Machine-learning estimates, not calculations

With estimated HSE06, we obtain for a nearest-neighbor pair of substitutional Ti on the Hf sublattice and an As atom occupying a Hf site in monoclinic HfO2 (remark: shallow levels aren't counted) a transition level below conduction band (+1/-1) of 2.4 eV.